These calculated values have been blurred a little, so none is exact.

For the segregation energy (from the interior of Ge) for H_i at the Ge/Si(110) heterointerface (at a coverage of 1.59 × 10¹⁴ atoms cm⁻²), the approximate HSE06 value is 0.0 eV.
The value we adopt for the approximate HSE06 migration barrier (in all three dimensions) of Ni migration by the interstitial mechanism in GaP (F-43m, zinc-blende, charge 0) is about 0.7 eV.
The approximate r2SCAN+rVV10 with HSE06 band edges prediction for the valence offset (film less substrate) of the La₂O₃(110) [Ia3̄]/Bi₂Al₄O₉(100) [Pbam] interface is -0.30 eV.
Note on the Zr_Sc–V_O complex in cubic Sc₂O₃ (Ia3̄): lowest energy found relative to the nearest pair (charge +3, 3.9 Å apart) with approximate r²SCAN is about -0.60 eV.
Density functional theory with approximate r²SCAN puts the energy relative to the main interface site (in place of Ga, in the interior of In0.25Ga0.75N) for Sn substituting for Ga or In at the In₀.₂₅Ga₀.₇₅N/GaN(0001) interface (at a coverage of 2.85 × 10¹⁴ atoms cm⁻²) at 0.1 eV.
Here the binding energy (positive if they attract) (C_Si(0) + Cu_i(+1) → C_Si–Cu_i(+1)) for the C_Si–Cuᵢ complex in Si is given by approximate HSE06 as about -0.04 eV.
Approximate r²SCAN predicts the binding energy (positive if they attract) (Ge_Al(-1) + Hf_Al(-1) → Ge_Al–Hf_Al(-2)) for the Ge_Al–Hf_Al complex in alpha-Al₂O₃ (R3̄c) to be 1.84 eV.
Our approximate r2SCAN+rVV10 with HSE06 band edges estimate of the electron barrier for monolayer BiOBr contacted by Ag(100) (remark: this method failed a lab check: a barrier's change between two contacts, against spectra) is about -0.27 eV.
The approximate r2SCAN with HSE06 band edges value of the hole barrier for Nb₅Te₄ on a Si(110) substrate (remark: this method failed its lab check) is 0.46 eV.
For a system consisting of a GaAs/Al₀.₅₆₂₅Ga₀.₄₃₇₅As₀.₉₃₇₅Sb₀.₀₆₂₅ heterostructure, strained to GaAs (001), the approximate HSE06 + spin-orbit coupling hole barrier from the first layer into the second is 0.23 eV.
Note on the Li_Zn–Hᵢ complex in ZnSe: binding energy (positive if they attract) (between neutral defects) with approximate HSE06 is 3.05 eV.
The approximate r²SCAN result for the segregation energy (from the interior of GaN) of Sc substituting for Al or Ga at the Al₀.₂₅Ga₀.₇₅N/GaN(0001) interface (at a coverage of 0.95 × 10¹⁴ atoms cm⁻²) is about -0.04 eV.
The approximate r2SCAN+rVV10 with HSE06 band edges conduction offset (film less substrate) for the MgPSe₃(0001) [R3̄]/6H SiC(0001)B interface is about 1.45 eV.
In the approximate HSE06 description of Cr diffusing interstitially in Si (1+ charge state, unpaired electrons: 5), the migration barrier (in all three dimensions) is 1.00 eV.
The approximate HSE06 binding energy (positive if they attract) (Fermi level at the conduction band's bottom) for the Sn_Zn–V_O complex in ZnO is about 0.8 eV.
With approximate HSE06, the transition level below conduction band (0/-1) for the Ti_Mo–V_Mo complex in 2H-MoS₂ is 1.83 eV.
Density functional theory with approximate r2SCAN+rVV10 with HSE06 band edges puts the valence offset (film less substrate) for the PrBr₃(101̄1) [P6₃/m]/Ba₂SnO₄(001) [I4/mmm] interface (remark: 4f levels left out) at -2.4 eV.
Note on substitutional P on the As site at the Al₀.₂₅Ga₀.₇₅As/GaAs(001) interface (at a coverage of 0.78 × 10¹⁴ atoms cm⁻²): shift of the band offsets (Al0.25Ga0.75As less GaAs) with approximate r²SCAN is -0.02 eV.
